Estimates for ideal, clean interfaces

According to estimated r2SCAN+rVV10, a GeSe(100)/Ar(111) junction has a W_sep of 0.13 J/m². At the estimated r2SCAN+rVV10 level, a NiSb(10-11)/BaNb₇O₉(001) junction shows a W_sep of 1.43 J/m². According to estimated r2SCAN+rVV10, a Pt(001) coating on Y-terminated YB₂(0001) (remark: this method has passed no lab check, and failed one on pairs that react) has a W_sep of 5.26 J/m². According to estimated r2SCAN+rVV10, a NbAs(001)/YPt₂(100) junction has a W_sep of 3.63 J/m².